Estimates for ideal, clean interfaces

compound  method  remark  work of separation [J/m²]
Au(111)/Sb<sub>2</sub>Se<sub>3</sub>(101)  estimated r2SCAN+rVV10  this method failed a lab check: work of separation  0.72
P63/mmc V2AlC(0001) on R-3m HgIn(11-20)  estimated r2SCAN+rVV10  -  2.76
ZrS<sub>3</sub>(001)/Bi<sub>2</sub>Se<sub>3</sub>(0001)  estimated r2SCAN+rVV10  -  0.27
NbRu(101)/InGaSb<sub>2</sub>(100) [zincblende (110)]  estimated r2SCAN+rVV10  this method failed a lab check: work of separation  2.27
Fd-3m LaMg2(111) on P-3m1 SrMg2N2(0001)  estimated r2SCAN+rVV10  this method failed a lab check: work of separation  1.37
NbSb<sub>2</sub>(10-1)/YOF(0001)  estimated r2SCAN+rVV10  this method failed a lab check: work of separation  0.25
Mo(110) on CdF2(111) (fluorite structure)  estimated r2SCAN+rVV10  this method failed a lab check: a work of adhesion's change between two substrates  1.36
Al(111)/Nb<sub>4</sub>O<sub>5</sub>(100)  estimated r2SCAN+rVV10  -  2.75